Estimates, from a fitted model

Table. ML-estimated refractive index.
Tl2PdS2 = 3.6
SrTb3SiBr6F9 = 1.7
Dy0.9IRh0.1S = 2.3
Ti3Zn3CO11 = 2.1
YGe2HO6 = 1.8
fluorine = 1.4
SrCl2O6 = 1.6
P6/mcc Fe2Zn3Si6O18 = 1.8
S2O = 1.9
Y2Cr2O9 = 2.1
Sb5BrO7 = 2.2
K3LiCoCl6 = 1.6
Rb2NaTiF6 = 1.4
P213 Na2Ca2Se3O12 = 1.6
InCl2.7I0.3 = 1.8
GdMoBrO4 = 2.0
BaCS3 = 2.1
Cs3Sb1.18I0.82Br9 (No. 164) = 2.0
Al0.45Ga0.55N = 2.2
Eu3Sc5O12 = 2.0
LiGdTi2S6 (No. 15) = 3.1
Ba2AlNbO6 = 2.1
Bi3IO4 = 2.6
NaHg3F4 = 1.8